Surrogate-model predictions

With ML-predicted r2SCAN, we obtain for Ga in interstitial configuration carrying total charge +1 in α-quartz SiO2 a migration barrier of 0.45 eV.
Calculations on a complex of the O monovacancy and Mn substituting for Ti at nearest-neighbour separation in rutile TiO2 in P42/mnm with ML-HSE06 yield a Fermi-level-dependent binding energy at the host's own trapped hole's level of 0.01 eV.